Machine-learning estimates, not calculations

At the ML-HSE06 level, a pair made of fluorine at an interstitial site and chromium at an interstitial site in zinc blende ZnSe (F-43m) (remark: shallow levels aren't counted) shows a (0/-) level relative to the valence band maximum of 2.09 eV. At the ML-HSE06 level, a pair made of cobalt at an interstitial site and fluorine incorporated on the nitrogen sublattice in wurtzite GaN shows a pair binding energy for neutral pair from neutral constituents (energy cost of separating the pair) of 0.84 eV. According to surrogate HSE06, a pair made of calcium incorporated on the silicon sublattice and calcium incorporated on the silicon sublattice in β-Si$_{3}$N$_{4}$ (P6$_{3}$/m) has a pair binding energy for n-type limit, E$_{F}$ = E$_{c}$ (energy cost of separating the pair) of -1.85 eV. At the ML-predicted r2SCAN level, Pd migration by the vacancy mechanism in TaC (Fm-3m) (rock-salt, on C's site, paired with a vacancy of C) shows a migration barrier of 3.94 eV. At the ML-predicted HSE06 level, a pair made of lutetium incorporated on the hafnium sublattice and lanthanum incorporated on the hafnium sublattice in o-HfO$_{2}$ (Pca2$_{1}$) shows a pair binding energy for La$_{Hf}^{-}$ + Lu$_{Hf}^{-}$ -> (La$_{Hf}$–Lu$_{Hf}$)$^{2-}$ (energy cost of separating the pair) of -0.13 eV. At the estimated HSE06 level, hafnium hopping between interstitial positions in Al1 N1 (P6$_{3}$mc) (wurtzite, doubly positive) shows a migration barrier of 2.07 eV. At the ML-predicted HSE06 level, Ca on Hf's site next to S on O's site in HfZrO4 (Pc) (an ordered alloy) shows a pair binding energy for Ca$_{Hf}^{0}$ + S$_{O}^{4+}$ -> (Ca$_{Hf}$–S$_{O}$)$^{4+}$ (energy cost of separating the pair) of 2.89 eV. According to surrogate HSE06, a pair made of carbon incorporated on the oxygen sublattice and aluminum incorporated on the lanthanum sublattice in hexagonal La$_{2}$O$_{3}$ has a pair binding energy for Al$_{La}^{0}$ + C$_{O}^{2+}$ -> (Al$_{La}$–C$_{O}$)$^{2+}$ (energy cost of separating the pair) of 1.56 eV. At the ML-predicted HSE06 level, a pair made of nitrogen at an interstitial site and a missing zirconium atom in monoclinic ZrO$_{2}$ (P2$_{1}$/c) shows a pair binding energy for v$_{Zr}^{4-}$ + N$_{i}^{2-}$ -> (v$_{Zr}$–N$_{i}$)$^{6-}$ (energy cost of separating the pair) of -0.85 eV. At the ML-HSE06 level, As on In's site next to interstitial Na in zinc-blende InP (F-43m) (remark: shallow levels aren't counted) shows a (2+/+) level relative to the valence band maximum of 0.33 eV. According to estimated HSE06, a pair made of nickel at an interstitial site and lanthanum incorporated on the boron sublattice in cubic BAs (F-43m) has a pair binding energy for La$_{B}^{0}$ + Ni$_{i}^{0}$ -> (La$_{B}$–Ni$_{i}$)$^{0}$ (energy cost of separating the pair) of 0.17 eV. At the ML-estimated r2SCAN level, germanium hopping between interstitial positions in O2 Si1 (P3$_{2}$21) (α-quartz, doubly negative) shows a migration barrier of 1.01 eV. At the ML-estimated HSE06 level, a pair made of zirconium incorporated on the yttrium sublattice and lithium incorporated on the yttrium sublattice in bixbyite Y$_{2}$O$_{3}$ shows a pair binding energy for E$_{F}$ = E$_{v}$ + E$_{g}$/2 (energy cost of separating the pair) of 0.71 eV. According to ML-estimated HSE06, indium hopping between interstitial positions in O2 Ti1 (P4$_{2}$/mnm) (rutile, singly positive) has a migration barrier of 1.2 eV. According to ML-HSE06, Ta on Ga's site next to a vacancy of Ga in beta-Ga2O3 (C2/m) (remark: shallow levels aren't counted) has a (+/0) level relative to the valence band maximum of 1.34 eV. According to ML-estimated HSE06, a pair made of strontium incorporated on the indium sublattice and iodine incorporated on the oxygen sublattice in Ga1 In1 O4 Zn1 (P2/m) (ordered alloy structure) (remark: shallow levels aren't counted) has a (2+/+) level's depth below the conduction band minimum of 2.28 eV.